Estimated by a model fitted to DFT

crystal & symmetry & case & functional & result \\
\hline
4H-silicon carbide & P6$_3$mc, No. 186 & Ge–Ti complex (GeC–TiSi) & ML-HSE06 hybrid DFT & binding energy of the complex for Ge$_{C}^{0}$ + Ti$_{Si}^{0}$ → (Ge$_{C}$–Ti$_{Si}$)$^{0}$ (> 0 is attractive) 0.27 eV \\
orthorhombic hafnia & Pca2$_1$, No. 29 & Al–As complex (AlHf–AsO) & estimated HSE06 hybrid DFT & binding energy of the complex for Fermi level at the host's own trapped hole's level (> 0 is attractive) 2.67 eV \\
monoclinic HZO & Pc, No. 7 & Be–N complex (BeHf–NO), an ordered alloy & ML-estimated HSE06 hybrid DFT & binding energy of the complex for Be$_{Hf}^{2-}$ + N$_{O}^{1-}$ → (Be$_{Hf}$–N$_{O}$)$^{3-}$ (> 0 is attractive) -0.46 eV \\
hexagonal lanthana & P$\bar{3}$m1, No. 164 & Si–H complex (Si$_{O}$–H$_{i}$) & surrogate HSE06 hybrid DFT & binding energy of the complex for Si$_{O}^{2+}$ + H$_{i}^{1+}$ → (Si$_{O}$–H$_{i}$)$^{3+}$ (> 0 is attractive) 0.88 eV \\
2H-tungsten diselenide & - & Ti–Zr complex (TiW–ZrW) & ML-estimated HSE06 hybrid DFT & binding energy of the complex for Ti$_{W}^{0}$ + Zr$_{W}^{1-}$ → (Ti$_{W}$–Zr$_{W}$)$^{1-}$ (> 0 is attractive) 0.21 eV \\
wurtzite gallium nitride & - & Si–Y complex (SiN–YGa) & estimated HSE06 hybrid DFT & binding energy of the complex for Si$_{N}^{2+}$ + Y$_{Ga}^{0}$ → (Si$_{N}$–Y$_{Ga}$)$^{2+}$ (> 0 is attractive) 0.61 eV \\
InGaZnO4 & P2/m & interstitial Na next to interstitial O, an ordered alloy & surrogate HSE06 hybrid DFT & binding energy of the complex for neutral pair from neutral constituents (> 0 is attractive) 0.4 eV \\
α-quartz silica & P3$_2$21, No. 154 & Lu–Fe complex (Lu$_{Si}$–Fe$_{i}$) & estimated HSE06 hybrid DFT & binding energy of the complex for Fermi level at the conduction band minimum (> 0 is attractive) 0.42 eV \\
HfSiO4 & I41/amd & Mn on Hf's site next to interstitial Cl & ML-estimated HSE06 hybrid DFT & binding energy of the complex for neutral pair from neutral constituents (> 0 is attractive) 2.53 eV \\
sapphire (aluminum oxide) & - & Ga–In complex (GaAl–InAl) & ML-estimated HSE06 hybrid DFT & binding energy of the complex for Fermi level in the middle of the gap (> 0 is attractive) 0 eV \\
diamond cubic silicon & Fd$\bar{3}$m, No. 227 & Sb–Mn complex (Sb$_{Si}$–Mn$_{i}$) & surrogate HSE06 hybrid DFT & binding energy of the complex for Fermi level at the valence band maximum (> 0 is attractive) -0.63 eV \\
ZnTe & F-43m & Ge on Zn's site next to interstitial Mn & estimated HSE06 hybrid DFT & binding energy of the complex for Ge$_{Zn}^{0}$ + Mn$_{i}^{0}$ → (Ge$_{Zn}$–Mn$_{i}$)$^{0}$ (> 0 is attractive) 0.4 eV \\
diamond-cubic germanium & Fd$\bar{3}$m, No. 227 & Co–Ni complex (CoGe–NiGe) & estimated HSE06 hybrid DFT & binding energy of the complex for Fermi level at the valence band maximum (> 0 is attractive) 0.55 eV \\
bixbyite indium(III) oxide & - & Mo–Cr complex (Mo$_{In}$–Cr$_{i}$) & ML-HSE06 hybrid DFT & binding energy of the complex for Mo$_{In}^{3+}$ + Cr$_{i}^{2+}$ → (Mo$_{In}$–Cr$_{i}$)$^{5+}$ (> 0 is attractive) -1.93 eV \\
h-BN & P63/mmc & Ga on B's site next to Mg on B's site & ML-predicted HSE06 hybrid DFT & binding energy of the complex for Ga$_{B}^{0}$ + Mg$_{B}^{0}$ → (Ga$_{B}$–Mg$_{B}$)$^{0}$ (> 0 is attractive) 0.5 eV \\
m-zirconium dioxide & - & Si–Co complex (Si$_{Zr}$–Co$_{i}$) & ML-HSE06 hybrid DFT & binding energy of the complex for Fermi level in the middle of the gap (> 0 is attractive) 0.97 eV \\
beta-Ga2O3 & C2/m & Y on Ga's site next to Zn on Ga's site & ML-HSE06 hybrid DFT & binding energy of the complex for neutral pair from neutral constituents (> 0 is attractive) 0.09 eV \\
2H-tungsten disulfide & - & Si–Zr complex (SiW–ZrW) & ML-HSE06 hybrid DFT & binding energy of the complex for Si$_{W}^{1-}$ + Zr$_{W}^{1-}$ → (Si$_{W}$–Zr$_{W}$)$^{2-}$ (> 0 is attractive) 0.15 eV \\
ZB indium phosphide & - & C–Se complex (CIn–SeP) & ML-estimated HSE06 hybrid DFT & binding energy of the complex for C$_{In}^{1+}$ + Se$_{P}^{1+}$ → (C$_{In}$–Se$_{P}$)$^{2+}$ (> 0 is attractive) -0.17 eV \\
wurtzite zinc oxide & - & Sn–Li complex (Sn$_{Zn}$–Li$_{i}$) & ML-predicted HSE06 hybrid DFT & binding energy of the complex for Sn$_{Zn}^{2+}$ + Li$_{i}^{1+}$ → (Sn$_{Zn}$–Li$_{i}$)$^{3+}$ (> 0 is attractive) -0.95 eV \\
diamond (carbon) & - & Al–Mn complex (Al$_{C}$–Mn$_{i}$) & ML-HSE06 hybrid DFT & binding energy of the complex for Al$_{C}^{1-}$ + Mn$_{i}^{0}$ → (Al$_{C}$–Mn$_{i}$)$^{1-}$ (> 0 is attractive) 1.06 eV \\
rutile SnO2 & P42/mnm & C on Sn's site next to Si on Sn's site & surrogate HSE06 hybrid DFT & binding energy of the complex for C$_{Sn}^{1+}$ + Si$_{Sn}^{0}$ → (C$_{Sn}$–Si$_{Sn}$)$^{1+}$ (> 0 is attractive) 1.03 eV \\
2H-molybdenum disulphide & - & Nb–Ti complex (NbMo–TiMo) & ML-estimated HSE06 hybrid DFT & binding energy of the complex for Nb$_{Mo}^{1-}$ + Ti$_{Mo}^{1-}$ → (Nb$_{Mo}$–Ti$_{Mo}$)$^{2-}$ (> 0 is attractive) -0.49 eV \\
wurtzite aluminum nitride & P6$_3$mc, No. 186 & Re–S complex (ReAl–SN) & ML-HSE06 hybrid DFT & binding energy of the complex for Re$_{Al}^{1+}$ + S$_{N}^{1+}$ → (Re$_{Al}$–S$_{N}$)$^{2+}$ (> 0 is attractive) -0.37 eV \\
alpha-quartz GeO2 & P3121 & vacancy of O next to interstitial Fe & ML-HSE06 hybrid DFT & binding energy of the complex for V$_{O}^{0}$ + Fe$_{i}^{0}$ → (V$_{O}$–Fe$_{i}$)$^{0}$ (> 0 is attractive) 0.5 eV \\
zinc-blende gallium arsenide & F$\bar{4}$3m, No. 216 & P–vacancy complex (PGa–VGa) & ML-HSE06 hybrid DFT & binding energy of the complex for P$_{Ga}^{2+}$ + V$_{Ga}^{3-}$ → (P$_{Ga}$–V$_{Ga}$)$^{1-}$ (> 0 is attractive) 1.82 eV \\